Estimates, from a fitted model

For each compound: ML-estimated specific resistance [μΩ cm]; ML-estimated enthalpy of formation from the elements [eV/atom]
AlO5V12 102 -1.28
CeAl1.5Si0.5 92 -0.65
GeIrMg 82 -0.50
AsPt (P63/mmc) 40.4 -0.43
Zr2Ir2In 78 -0.80
AsNi2 66 -0.29
Pd9Si4Tb 56 -0.80
Ce5H9Pt2 (I4/mcm) 107 -0.78
Al5BrCo6 29.6 -0.53
P2Pt4Sr (P42/mnm) 80 -0.77
Mn5Ge2.9Sb0.1 285 -0.20
Nb4OPd2 113 -0.80
AgGeSm 111 -0.68
Hf2.4Ti0.6Si2 54 -0.86
La0.31Lu0.69As (Fm-3m) 113 -1.57
GeZr 74 -0.92
CeCuV3 104 -0.03
Zr0.21Hf0.79C0.96 35.2 -1.10
CuFe3La 92 -0.02
AuCeGe3 62 -0.54
Ni15Si4 37.7 -0.39
Hf4AlN3 102 -1.54
Ta0.15Nb0.85C0.98 38.5 -0.73
O9Os3Sr2 354 -1.77
S2SiZr 64 -1.36
GdPPd3 88 -0.99
Al2Ni3Sn2 20.1 -0.42
B2CFeW2 55 -0.28
W0.99Nb0.01C1.007 23.7 -0.21
SbGe2 65 0.00
CErGa2Ni2 54 -0.51
Cs5NSr3 82 -0.16